Machine-learning estimates, not calculations

| crystal | symmetry | case | method | remark | result |
|---|---|---|---|---|---|
| zinc-blende GaAs | - | Mn occupying one Ga site in the first coordination shell of Y at a site normally held by Ga | ML-estimated HSE06 | - | binding energy when E_F lies at the conduction band's bottom 0.06 eV |
| wurtzite AlN | - | P in place of one N atom beside a Mo_Al substitution | ML-estimated HSE06 | - | reaction energy gain for Mo_Al(0) + P_N(0) → Mo_Al–P_N(0) 0.7 eV |
| monoclinic ZrO2 | - | first-neighbour pair formed by one Ta atom in place of a host Zr atom and one K atom in place of a host Zr atom | surrogate HSE06 | - | energy gain upon K_Zr(-1) + Ta_Zr(+1) → K_Zr–Ta_Zr(0) 0.43 eV |
| zinc-blende InP | F-43m | N on P's site next to Ta on In's site | estimated HSE06 | - | binding energy of the pair in charge state +1 0.12 eV |
| 4H-SiC | - | P on the C site next to substitutional S on the Si sublattice | ML-predicted HSE06 | - | complex binding energy, P_C(+1) + S_Si(+2) → P_C–S_Si(+3) -1 eV |
| silicon | - | complex of Al occupying one Si site and Pd at a site normally held by Si at nearest-neighbour separation | estimated HSE06 | - | neutral-state association energy 1.27 eV |
| polar orthorhombic HfO2 | - | S_O substitution next to W on the Hf site | estimated HSE06 | - | binding energy associated with S_O(0) + W_Hf(-2) → S_O–W_Hf(-2) 1.2 eV |
| tetragonal rutile SnO2 | - | complex of Ba substituting for Sn and Cd on the Sn site | ML-HSE06 | shallow levels aren't counted | transition level above valence band (+2/+1) 0.04 eV |
| B4 ZnO | - | Be at a Zn site paired with Fe in place of one Zn atom | surrogate HSE06 | - | binding energy (positive if they attract) (between neutral defects) 0.07 eV |
| CuAu-I ordered InGaAs2 | - | B_In-K_In complex, an ordered alloy | ML-HSE06 | shallow levels aren't counted | -1/-2 level relative to the VBM 0.41 eV |
| wurtzite GaN | - | N_i defect paired with Ag on the Ga sublattice at nearest-neighbour distance | ML-HSE06 | shallow levels aren't counted | transition level above valence band (+1/0) 1.18 eV |
| crystalline InGaZnO4, with Ga and Zn ordered in rows | - | Ti_Zn substitution beside substitutional As on the O sublattice | ML-predicted HSE06 | - | energy gain upon As_O(0) + Ti_Zn(+2) → As_O–Ti_Zn(+2) 0.13 eV |
| tetragonal SrTiO3 | I4/mcm | single Sr vacancy and one Sb atom in place of a host Ti atom side by side | ML-predicted HSE06 | - | pair binding energy at total charge +1 0.05 eV |
| bulk 2H-MoS2 | - | complex of F substituting for S and Na at an interstitial site at nearest-neighbour separation | ML-predicted HSE06 | - | binding energy of the complex formed via F_S(0) + Na_i(+1) → F_S–Na_i(+1) 0.1 eV |
| MgO | Fm-3m | vacancy left by a missing O atom paired with a single O vacancy at nearest-neighbour distance | surrogate HSE06 | - | binding energy of the pair in charge state 0 0.1 eV |
| θ-Al2O3 | - | La on Al's site next to Sc on Al's site | estimated HSE06 | - | binding energy (positive if they attract) (between neutral defects) 0.09 eV |
| anatase TiO2 | - | Br replacing an O atom paired with a C_O substitution | ML-HSE06 | - | binding energy for E_F pinned at mid-gap -0.32 eV |
| Ga2O3 | C2/m | W on interstitial sites in charge state +4, β-phase | ML-r2SCAN | - | migration barrier 1.5 eV |
| β-Si3N4 | - | Fe substituting for Si as a nearest neighbour of substitutional Br on the N site | ML-predicted HSE06 | - | binding energy (positive if they attract) (Fermi level at the valence band's top) 0.56 eV |
| HfZrO4 | Pc | 1NN complex of interstitial Cr with Si occupying one Hf site, an ordered alloy | estimated HSE06 | - | neutral binding energy 1.21 eV |
| diamond-cubic Ge | Fd-3m | C_i-Li_i pair | ML-HSE06 | shallow levels aren't counted | transition level above valence band (0/-1) 0.73 eV |
| C | Fd-3m | Ge on C's site next to interstitial Cr | surrogate HSE06 | - | binding energy with pair and constituents neutral 0.86 eV |
| zinc-blende CdTe | - | Mn interstitial with charge +2 | estimated r2SCAN | - | migration barrier 0.54 eV |
| bixbyite In2O3 | - | first-neighbour pair formed by substitutional Sn on the In site and Na occupying one In site | surrogate HSE06 | shallow levels aren't counted | position of the +1/0 level above the VBM 0.5 eV |
| rutile GeO2 | - | Ta_Ge substitutional defect next to Be at a site normally held by Ge | estimated HSE06 | shallow levels aren't counted | ε(0/-1) above the valence band maximum 0.9 eV |
| La2O3 | - | interstitial Au in the +3 charge state, hexagonal | ML-predicted r2SCAN | - | migration barrier 1.44 eV |
| BeO | P63mc | substitutional Br on the O sublattice diffusing with a O vacancy [+1], wurtzite | estimated HSE06 | - | activation energy for migration 5.21 eV |
| cubic BAs | F-43m | single W atom replacing B adjacent to Sc at a site normally held by B | ML-predicted HSE06 | shallow levels aren't counted | transition level above valence band (+1/0) 1.33 eV |
| α-quartz SiO2 | - | Hf_Si-I_O complex | estimated HSE06 | - | equilibrium binding energy at mid-gap 0.62 eV |
| hafnon, HfSiO4 | - | tantalum atom occupying a silicon site beside substitutional gallium on the silicon sublattice | estimated HSE06 | shallow levels aren't counted | energy of the +1/0 transition above the valence band top 0.54 eV |
| zinc-blende GaP | - | complex of the Be-on-Ga substitution and the V_Ga defect at nearest-neighbour separation | ML-HSE06 | shallow levels aren't counted | ε(0/-1) measured down from the conduction band edge 1.55 eV |
| Ni | - | substitutional Fe on the Ni sublattice diffusing with a Ni vacancy, fcc | surrogate r2SCAN | - | migration barrier 1.23 eV |